# Output of a DFT surrogate for possibly hypothetical materials (not simulated directly)

With ML-r²SCAN, we obtain for Sc₂PtBi₂ (C2/m) an elastic constant (C12) of 55 GPa.

With ML-r2SCAN+rVV10, we obtain for K₃WS₄ (Pnma) a distance to the next conduction band of 0.00 eV.

With ML-r2SCAN+rVV10 with HSE06 band edges, we obtain for Ru(10-11) on a MnTe(11-20) substrate (remark: this method failed a lab check) a hole barrier of 0.41 eV.

With ML-r2SCAN+rVV10, we obtain for Nb₆PtSb₂ (P-62m) a cohesive energy of 6.10 eV/atom.

Calculations on Li₄P₂S₆ (P-3m1) with ML-r2SCAN+rVV10 yield a predicted least direct gap of 3.08 eV.

Calculations on Mn₂PdPt (Cmmm) with ML-r²SCAN yield a Poisson ratio of 0.282.

Calculations on GaYBaF6 (P312) (at 300 K) with ML-r2SCAN+U yield a median lifetime (heat carriers) of 1.96 ps.

Calculations on Ca₄SbPO (I4mm) with ML-r²SCAN yield a total infrared intensity of 4405 km/mol.

Calculations on RbGdP₄O₁₂ (P2₁/c) with ML-r²SCAN yield a vibrational free energy (100 K) of 92.3 meV/atom.

With ML-r²SCAN, we obtain for CaY₇Ga₈ (Cmcm) an elastic constant (C11) of 117 GPa.

Calculations on Pd₂MgGa (Fmmm) with ML-r²SCAN yield a reflectance (650 nm) of 77.5 %.

Calculations on Po₂Pb₃IF (R-3m) with ML-r2SCAN + spin-orbit coupling yield a conduction spin splitting coefficient α of 0.0000 eV Å.